formula	space group	case	functional	remark	(0/-1) charge transition level above the VBM [eV]
LaNbO4	I41/a	W on Nb's site	ML-DD-RSH-CAM	further charges may be stable	6.35
Cs3K2NaI6	C2/m	Na on Cs's site	ML-r2SCAN+rVV10 with HSE06 band edges	further charges may be stable	4.68
Ag2Ga2TeSe3	C2	In_Ga center	ML-DD-RSH-CAM	further charges may be stable	1.89
CuHg2InS4	Pmn2_1	Li_Hg center	ML-HSE06	further charges may be stable	0.03
InGa7N8	Cm	Mn_Ga center	ML-HSE06	further charges may be stable	1.53
BaSi7N10	Pc	Ta_Si center	ML-HSE06	further charges may be stable	4.31
InAl4Sb5	Imm2	Si_Al center	ML-r2SCAN+rVV10 with HSE06 band edges	further charges may be stable	1.37
MgCdSiCO6	Amm2	Al_C center	ML-r2SCAN with HSE06 band edges	further charges may be stable	1.80